ML estimates for real and hypothetical materials (not simulated directly)

1. tetragonal InTh₃N₅ [P4/ncc, #130], N on the In site: ML-r2SCAN with HSE06 band edges (remark: further charges may be stable) charge-state transition level (-/0) under the CBM 1.25 eV
2. TcH [P63/mmc]: ML-DFT-r2SCAN luminous transmittance of a 10 nm thick film 16.6 %
3. cubic Sr₂LaSbO₆ [Fm3̄m, #225]: ML-DFT-HSE06 n 1.89
4. tetragonal Mg₂NbPt₉ [P4/mmm, #123]: ML-DFT-r2SCAN interband ε_2 at 2 eV 40.4
5. rhombohedral SrNi₂Ge [R3̄m, #166]: ML-DFT-r2SCAN width of the photon-energy range with hyperbolic dispersion 0.770 eV
6. trigonal Nb₆NiAl [P3̄m1, #164]: ML-DFT-r2SCAN ε_1 at 633 nm -8.5
7. orthorhombic Na₄Pt₂Se₃S [Cmc2₁, #36]: ML-DFT-HSE06 n 2.44
8. trigonal Ra₃SrTe₂O₉ [P3̄m1, #164]: ML-DFT-r2SCAN second-order elastic constant C11 183 GPa
9. I4/mmm WSi2(110) on I4/mmm Pr2O2Te(103), fit 2: ML-r2SCAN+rVV10 with HSE06 band edges (remark: this method failed a lab check; 4f levels left out) p-SBH 1.26 eV
10. monoclinic Ca₂Ru₂Ga₃ [C2/m, #12]: ML-DFT-r2SCAN Debye temperature T_D 311 K
11. tetragonal Y₆NbAg₁₅Au₂ [I4/mmm, #139]: ML-DFT-r2SCAN volume-specific absorption cross-section σ_abs/V of a small sphere in H₂O (400–700 nm) 22.1 μm²/μm³
12. tetragonal Ni₅PtAl₄ [P4/mmm, #123]: ML-DFT-r2SCAN solar absorptance α_s (opaque) 36.7 %
13. tetragonal LaNiAuSi₂ [I4̄m2, #119]: ML-DFT-r2SCAN interband ε_2 at 1.25 eV 14.8
14. rhombohedral Cu₃TaTe₃S [R3m, #160]: ML-DFT-r2SCAN α_h 0.073
15. triclinic Ca₃Mg₂Fe(SiO₃)₆ [P1̄, #2]: ML-r2SCAN+U and HSE06 birefringence magnitude 0.028
16. orthorhombic LaYScPt [Amm2, #38]: ML-DFT-r2SCAN cohesive energy with SOC 4.93 eV per atom